Values estimated by a neural network for known or invented materials:

[ML-r2SCAN] SrAu2F8 [I-4]: electronic permittivity = 2.50
[ML-HSE06] monoclinic BiCaNa3O5 [C2/m]: electronic permittivity = 3.33
[ML-HSE06] monoclinic H16C10S5N2O5 [P2_1]: electronic permittivity = 2.81
[ML-HSE06] Y(SeO3)Cl [Pnma]: electronic permittivity = 2.99
[ML-r2SCAN] monoclinic InIr2NaSe5 [P2_1/c]: electronic permittivity = 11.4
[ML-r2SCAN] HgZn7In16O32 [P-43m]: electronic permittivity = 4.37
[ML-HSE06] rhombohedral KRhS2 [R-3m]: electronic permittivity = 7.50
[ML-r2SCAN] tetragonal Bi3Gd2S9Sm [P4_2/mcm]: electronic permittivity by r2SCAN = 9.9
[ML-r2SCAN] SrZn2P2 [P-3m1]: electronic permittivity = 9.6
[ML-r2SCAN] RbCeAgSe3 [Cmcm]: electronic permittivity by r2SCAN = 7.15
[ML-r2SCAN] BaCu2SnSe4 [Ama2]: electronic permittivity by r2SCAN = 8.5
[ML-r2SCAN] monoclinic HgMg2Se3 [P2_1]: electronic permittivity by r2SCAN = 5.53
[ML-r2SCAN] monoclinic N6Sc2Zr3 [C2/m]: electronic permittivity by r2SCAN = 9.6
[ML-r2SCAN] hexagonal CaNaP [P-62m]: electronic permittivity by r2SCAN = 6.81
[ML-r2SCAN] monoclinic LaO4Y [P2/c]: electronic permittivity by r2SCAN = 4.15
[ML-PBE0] triclinic niobium oxyphosphate [P-1]: electronic permittivity = 3.45
[ML-r2SCAN] tetragonal BeCl4Li2 [P-42c]: electronic permittivity by r2SCAN = 2.52
[ML-r2SCAN] orthorhombic strontium gallate [Imm2]: electronic permittivity = 3.21
[ML-HSE06] tetragonal CuO4Sc2 [I4_1/amd]: electronic permittivity = 4.36
[ML-r2SCAN] monoclinic BeCs3GeSe6Tl3 [P2_1/c]: electronic permittivity by r2SCAN = 5.41
[ML-r2SCAN] trigonal F6GaNaZn [P-31c]: electronic permittivity = 2.05
[ML-HSE06, on the structure from r2SCAN+U] monoclinic Bi2GaGdO6 [Pc]: electronic permittivity = 5.12
[ML-r2SCAN] monoclinic As2Os3S4 [P2_1]: electronic permittivity by r2SCAN = 15.5
[ML-HSE06, on the structure from r2SCAN+U] monoclinic BiO6Sc3 [P2_1/m]: electronic permittivity = 4.93